# A fitted model's guesses for materials that may not exist

Calculations on K3Si2Ag2HgTe3Se4 (P1, No. 1) with ML-r2SCAN+rVV10 yield a mh of 1.5 m0.
Calculations on copper tungsten telluride (Cu2WTe4) (P-42c, No. 112) with ML-r2SCAN+rVV10 yield a CBM effective mass of 1.1 m0.